Approximate values from a learned model for possibly hypothetical materials (not calculations)

Calculations on KTaO<sub>3</sub>/BaSn<sub>0.75</sub>Ge<sub>0.25</sub>O<sub>3</sub> (substrate: LaScO<sub>3</sub>(001)) with an ML model of a dielectric-dependent hybrid + SOC (remark: this method failed a lab check) yield a hole barrier from the first layer into the second of 0.15 eV.

Calculations on β-Al<sub>0.25</sub>In<sub>0.25</sub>Ga<sub>1.5</sub>O<sub>3</sub>/β-Al<sub>1.5</sub>In<sub>0.25</sub>Ga<sub>0.25</sub>O<sub>3</sub> (substrate: β-AlGaO<sub>3</sub>(001)) with an ML model of a dielectric-dependent hybrid + SOC (remark: this method failed a lab check) yield a hole barrier from the first layer into the second of 0.32 eV.

Calculations on PbZrO<sub>3</sub>/K<sub>0.5</sub>Ag<sub>0.5</sub>TaO<sub>3</sub> (substrate: BiScO<sub>3</sub>(001)) with an ML model of a dielectric-dependent hybrid + SOC (remark: this method failed a lab check) yield a hole barrier from the first layer into the second of 0.67 eV.

Calculations on β-Al0.75In0.5Ga0.75O3/β-Al0.75Ga1.25O3 on β-Al1.5In0.25Ga0.25O3(010) with an ML model of a dielectric-dependent hybrid + SOC (remark: this method failed a lab check) yield a hole barrier from the first layer into the second of 0.08 eV.

With an ML model of a dielectric-dependent hybrid + SOC, we obtain for Sr0.5Pb0.5TiO3/LaSc0.75Y0.25O3 on NdScO3(001) (remark: this method failed a lab check) a hole barrier from the first layer into the second of 0.97 eV.

Calculations on β-Al<sub>0.5</sub>Ga<sub>1.5</sub>O<sub>3</sub>/β-AlIn<sub>0.5</sub>Ga<sub>0.5</sub>O<sub>3</sub> (substrate: β-Ga<sub>2</sub>O<sub>3</sub>(010)) with an ML model of a dielectric-dependent hybrid + SOC (remark: this method failed a lab check) yield a hole barrier from the first layer into the second of 0.12 eV.

Calculations on PbZr<sub>0.5</sub>Hf<sub>0.5</sub>O<sub>3</sub>/BaSnO<sub>3</sub> (substrate: LaScO<sub>3</sub>(001)) with an ML model of a dielectric-dependent hybrid + SOC (remark: this method failed a lab check) yield a hole barrier from the first layer into the second of 1.36 eV.

With an ML model of a dielectric-dependent hybrid + SOC, we obtain for LaLuO<sub>3</sub>/BaZrO<sub>3</sub> (substrate: Sr<sub>0.5</sub>Pb<sub>0.5</sub>HfO<sub>3</sub>(001)) (remark: this method failed a lab check) a hole barrier from the first layer into the second of 0.72 eV.

With an ML model of a dielectric-dependent hybrid + SOC, we obtain for β-Al1.25In0.25Ga0.5O3/β-Al0.75Ga1.25O3 on β-Al1.25Ga0.75O3(−201) (remark: this method failed a lab check) a hole barrier from the first layer into the second of 0.09 eV.

Calculations on SrHf<sub>0.75</sub>Ti<sub>0.25</sub>O<sub>3</sub>/Ba<sub>0.5</sub>Sr<sub>0.5</sub>Hf<sub>0.25</sub>Ti<sub>0.75</sub>O<sub>3</sub> (substrate: BaTiO<sub>3</sub>(001)) with an ML model of a dielectric-dependent hybrid + SOC (remark: this method failed a lab check) yield a hole barrier from the first layer into the second of -0.42 eV.

With an ML model of a dielectric-dependent hybrid + SOC, we obtain for SrTiO3/YGaO3 on BiScO3(001) (remark: this method failed a lab check) a hole barrier from the first layer into the second of 0.45 eV.

With an ML model of a dielectric-dependent hybrid + SOC, we obtain for Ca<sub>0.5</sub>Pb<sub>0.5</sub>Hf<sub>0.5</sub>Ti<sub>0.5</sub>O<sub>3</sub>/BiScO<sub>3</sub> (substrate: PbSn<sub>0.5</sub>Ti<sub>0.5</sub>O<sub>3</sub>(001)) (remark: this method failed a lab check) a hole barrier from the first layer into the second of 0.26 eV.

With an ML model of a dielectric-dependent hybrid + SOC, we obtain for LaAl0.25Y0.75O3/KNb0.5Sb0.5O3 on BaSnO3(001) (remark: this method failed a lab check) a hole barrier from the first layer into the second of 0.07 eV.

Calculations on PbHf<sub>0.75</sub>Sn<sub>0.25</sub>O<sub>3</sub>/BiYO<sub>3</sub> (substrate: LaScO<sub>3</sub>(001)) with an ML model of a dielectric-dependent hybrid + SOC (remark: this method failed a lab check) yield a hole barrier from the first layer into the second of -0.46 eV.

Calculations on LaLuO<sub>3</sub>/KTa<sub>0.5</sub>Nb<sub>0.5</sub>O<sub>3</sub> (substrate: La<sub>0.5</sub>Bi<sub>0.5</sub>LuO<sub>3</sub>(001)) with an ML model of a dielectric-dependent hybrid + SOC (remark: this method failed a lab check) yield a hole barrier from the first layer into the second of 0.03 eV.

Calculations on β-Al<sub>1.5</sub>In<sub>0.5</sub>O<sub>3</sub>/β-Al<sub>0.75</sub>In<sub>0.5</sub>Ga<sub>0.75</sub>O<sub>3</sub> (substrate: β-Al<sub>0.25</sub>Ga<sub>1.75</sub>O<sub>3</sub>(001)) with an ML model of a dielectric-dependent hybrid + SOC (remark: this method failed a lab check) yield a hole barrier from the first layer into the second of -0.38 eV.